ML-DFT-r2SCAN gives the Zn_Au–Au_Zn double antisite in CaAu₆Zn₆ intermetallic in Immm (charge: 0) an energy to exchange two nearby atoms of 0.27 eV.